The following values are all machine-learning estimates of the named functional's results, rather than calculations or measurements. Some random noise has been added.

[ML-r2SCAN] The relaxed separation energy per unit area for the Cu(111)/Ti-ended Ti2SC(0001) (211 MAX structure) interface after the addition of 6.5 atoms of C per square nanometre (remark: not checked against measurements) is 2.63 J/m2.
Question: For Ru at an interstitial site sitting between the NbCr2 film and the Si(001) surface (remark: an idealized interface), what is the interfacial dopant segregation energy in ML-r2SCAN? Answer: -3.99 eV.
What does ML-r2SCAN give for the relaxed work of adhesion of the Au(111)-on-Ta-ended Ta2N(0001) (ε-Fe2N structure) interface carrying C at a dose of 5.2e14 cm^-2 (remark: not checked against measurements)? 2.2 J/m2.
Within ML-r2SCAN+rVV10, the film-substrate work of separation (including relaxation, with the impurity remaining on the surface where it is more stable) for TiN(001) on Ta2C(01-12) (anti-CdI2 structure) with Cl at 7.4 atoms per nm² between them (remark: this method has passed no lab check, and failed one on pairs that react) comes to 0.9 J/m².
Result for one Mn atom in an interstitial position attached to a complex of one vacancy and one P on adjoining lattice sites in germanium, ML-HSE06 level, interstitial binding energy (relative to the existing neutral cluster and a distant neutral interstitial, positive if bound): 4.1 eV.
Note on AuCu3 on Si(001) with the Al-on-Si substitution at the interface (remark: an idealized interface): dopant segregation energy with ML-r2SCAN is -0.8 eV.
For the Pd_i defect and the Li_Zn substitutional defect in adjacent positions in the zinc-blende ZnSe lattice, the neutral-state binding energy expected from ML-HSE06 is about 2.4 eV.
Density functional theory with ML-HSE06 puts the binding energy (energy released when two neutral defects form a neutral pair) for the first-neighbour pair formed by one F atom in an interstitial position and a single Be atom replacing Si in SiGe, ordered as zinc blende (the real alloy is random) at about 1.6 eV.
Question: For interstitial N trapped by a single Te4V defect in Si (remark: all defects neutral), what is the incremental interstitial binding energy in ML-HSE06? Answer: about 1.1 eV.
According to ML-HSE06, the pair binding energy (energy of the isolated neutral defects minus that of the neutral pair) for the Cr_Ga substitutional defect adjacent to Mo at a site normally held by Ga in β-Ga2O3 equals 0.62 eV.
ML-r2SCAN predicts the relaxed work of separation for Ag(001) in contact with C40-type TaSi2(0001) across an interface containing O impurities at 1.0e15 cm⁻² (remark: not checked against measurements) to be 0.49 J/m2.
Using ML-r2SCAN+rVV10, we find that the relaxed work of separation (cost per unit area of detaching the film, with the impurity on the more favourable face) for an overlayer of Co(0001) on TiO2(100) (rutile structure) with 3.7e14 atoms/cm² of Si at the buried interface (remark: this method failed a lab check: a work of adhesion's change between two substrates) is 0.8 J/m².
For the pair binding energy (energy of the isolated neutral defects minus that of the neutral pair) of the 1NN complex of Ca occupying one Be site with a single Br atom replacing O in wurtzite BeO, ML-HSE06 yields 0.3 eV.
For the interface between Al(111) and Li2O(111) (antifluorite structure) containing Cl at a dose of 6.3e14 cm^-2 (remark: this method failed a lab check: a work of adhesion's change between two substrates), we find the ML-r2SCAN+rVV10 work of separation (relaxed, with the impurity staying on whichever surface gives the lower energy) to be about 0.5 J/m2.
